Surrogate-model predictions

ML-predicted r2SCAN+rVV10 gives the V2AlC(0001)/Ag3Sn(021) interface a work of separation of 3.44 J/m².